Estimated by a model fitted to DFT

| Compound | Method | Remark | Work of separation [J/m²] |
|---|---|---|---|
| YB₆(110)/TiSi₂(001) [Fddd] stack | ML-r²SCAN+rVV10 | - | 2.7 |
| film of Rh(001) on Sr-terminated SrHfO₃(101) | ML-r²SCAN+rVV10 | this method failed a lab check: a work of adhesion's change between two substrates | 1.3 |
| I41/amd Sn(110) on P3121 AlPO4(0001) | ML-r²SCAN+rVV10 | this method failed a lab check: work of separation | 0.9 |
| Fm-3m Ag(100) on Immm Li2PdO2(011) | ML-r²SCAN+rVV10 | this method failed a lab check: work of separation | 0.9 |